Estimated by a model fitted to DFT

SrHg(100) (Pm$\bar{3}$m) on TiSb$_{2}$(101) (I4/mcm) by ML-predicted r2SCAN+rVV10 => work of separation 1.51 J/m²
interface between Tl(0001) and ZnGa$_{2}$O$_{4}$(001) (spinel structure) by ML-predicted r2SCAN+rVV10 (remark: this method failed a lab check: a work of adhesion's change between two substrates) => work of separation 0.85 J/m²
Mo$_{3}$Ga(110) (Pm$\bar{3}$n) on Bi$_{2}$Ir$_{2}$O$_{7}$(110) (Fd$\bar{3}$m) by ML-predicted r2SCAN+rVV10 => work of separation 4.09 J/m²
CuSe$_{2}$(010) (Pnnm) on TaN(10$\bar{1}$0) (P$\bar{6}$2m) by ML-predicted r2SCAN+rVV10 => work of separation 2.65 J/m²
Cmcm ZrSi2(021) on R-3m KLaS2(0001) by ML-predicted r2SCAN+rVV10 (remark: this method failed a lab check: work of separation) => work of separation 0.34 J/m²
PtSn$_{2}$(111) (Fm$\bar{3}$m) on CuAu(110) (P4/mmm) by ML-predicted r2SCAN+rVV10 => work of separation 1.83 J/m²
MgPd(100) (Pm$\bar{3}$m) on Bi$_{2}$Te$_{2}$Se(0001) (R$\bar{3}$m) by ML-predicted r2SCAN+rVV10 (remark: this method failed a lab check: work of separation) => work of separation 1.24 J/m²
Bi$_{2}$O$_{2}$Te(101) (I4/mmm) on Li$_{2}$CN$_{2}$(101) (I4/mmm) by ML-predicted r2SCAN+rVV10 => work of separation 0.4 J/m²